Ta2AuS (R-3m) by ML-DFT-r2SCAN → spectral width of the hyperbolic regime 0.00 eV
hexagonal Hf4GeC2S (P-6m2, No. 187) by ML-DFT-r2SCAN → spectral width of the hyperbolic regime 0.00 eV